Machine-learning estimates, not calculations

1. Fm-3m Al(100) on R-3m NaHoS2(10-14): ML-r2SCAN+rVV10 (remark: this method failed a lab check: work of separation) work of separation 0.81 J/m²
2. orthorhombic LaRhO3(001)/cubic Si(100): ML-r2SCAN+rVV10 work of separation 3.02 J/m²
3. face-centered cubic Au(110)/MoSi2-type OsAl2(001): ML-r2SCAN+rVV10 (remark: this method failed a lab check: work of separation) work of separation 3.18 J/m²
4. cubic ScPt3(100)/cubic Co3O4(100): ML-r2SCAN+rVV10 (remark: this method failed a lab check: work of separation) work of separation 3.68 J/m²
5. film of Ir(001) on rock salt-type VC(001): ML-r2SCAN+rVV10 (remark: this method has passed no lab check, and failed one on pairs that react) work of separation 3.83 J/m²
6. cubic LiZn(111)/TiO2(101) (I41/amd): ML-r2SCAN+rVV10 (remark: this method failed a lab check: work of separation) work of separation 1.25 J/m²
7. hexagonal Hf3Al3C5(0001)/cubic RuTe2(111): ML-r2SCAN+rVV10 (remark: this method failed a lab check: work of separation) work of separation 2.01 J/m²
8. Cmcm YGe(001) on P63/mmc Zr2InN(0001): ML-r2SCAN+rVV10 work of separation 2.7 J/m²